crystal & space group & case & theory & ionization energy [eV] \\
\hline
Sr2Sn3O8 & C2/m, no. 12 & (30-2) surface plane & ML-DFT-r2SCAN & 6.1 \\
Ag3In2(PO4)3 & C2/c & (111) surface & ML-DFT-PBEsol & 5.8 \\
Gd2OSe2 & Pnma & (021) surface & ML-DFT-r2SCAN & 5.6 \\
MgSe & R-3m & (0001) surface & ML-r2SCAN+rVV10 & 6.2 \\
Si(SO4)2 & C2/m, no. 12 & (001) surface plane & ML-r2SCAN+rVV10 & 9.0 \\
BaU2S5 & P21/c & (10-2) surface & ML-DFT-r2SCAN & 4.3 \\
ScTh2PN2S & R3m, no. 160 & (21-31) surface plane & ML-DFT-r2SCAN & 4.2 \\
Cd2SrTi2O7 & I4/mmm, no. 139 & (001) surface plane & ML-DFT-r2SCAN & 5.2 \\
Lu2MgO4 & Fd-3m, no. 227 & (111) surface plane & ML-DFT-r2SCAN & 4.0 \\
Ba9SiSn3C2N14 & P63/m, no. 176 & (0001) surface plane & ML-DFT-r2SCAN & 2.5 \\
Cd3Al2Se6 & C2, no. 5 & (10-2) surface plane & ML-r2SCAN+rVV10 & 6.1 \\
RbRuClO6 & P312, no. 149 & (0001) surface plane & ML-DFT-r2SCAN & 3.7 \\
MgZnCd4S3O3 & P-3m1 & (0001) surface & ML-r2SCAN+rVV10 & 6.1 \\
C14H14N2O4S & P-1 & (11-2) surface & ML-DFT-r2SCAN & 5.6 \\
BaGa2O4 & Pna21, no. 33 & (211) surface plane & ML-DFT-r2SCAN & 5.2 \\
Mg3(AsSe4)2 & P21/c, no. 14 & (011) surface plane & ML-r2SCAN+rVV10 & 5.9 \\